crystal  symmetry  functional  lead of parallel spins over the best other order [meV per magnetic atom]
Rb7Ti7CuO18  P4/nmm, tetragonal  ML-r2SCAN  -3
Ca2Co9B12C  R3  ML-PBEsol  1
Co4Zn3  I4/mmm  ML-r2SCAN  11
Sr16Ni15OsO48  Cm  ML-r²SCAN+U  -2